Properties predicted by machine learning

## P63/mmc Cd(0001) on Pnma SrZrO3(001)
ML-r²SCAN+rVV10 with HSE06 band edges results
remark: this method failed a lab check
barrier height ΦBn: 1.42 eV

## I4/mmm TiAl3(001) on F-43m AlAs(100), fit 2
ML-r²SCAN+rVV10 with HSE06 band edges results
remark: this method failed a lab check
barrier height ΦBn: 1.13 eV

## Pd5B2(100)/monoclinic BiVO4(11-1), fit 4
ML-r²SCAN+rVV10 with HSE06 band edges results
remark: this method failed a lab check
barrier height ΦBn: 0.71 eV

## Pbam Ru5Si3(010) on R-3 MgTiO3(0001)
ML-r²SCAN+rVV10 with HSE06 band edges results
remark: this method failed a lab check
barrier height ΦBn: 1.41 eV

## TaB2(10-12)/ZnSe(110)
ML-r²SCAN+rVV10 with HSE06 band edges results
remark: this method failed a lab check
barrier height ΦBn: 0.65 eV

## LiPd(0001)/Sb2Te3(0001)
ML-r²SCAN+rVV10 with HSE06 band edges results
remark: this method failed a lab check
barrier height ΦBn: -0.19 eV

## Fm-3m Al(111) on I4/mmm Bi2O2Te(103)
ML-r²SCAN+rVV10 with HSE06 band edges results
remark: this method failed a lab check
barrier height ΦBn: -0.50 eV

## MgCu2(111)/CuBr(110)
ML-r²SCAN+rVV10 with HSE06 band edges results
remark: this method failed a lab check
barrier height ΦBn: 1.01 eV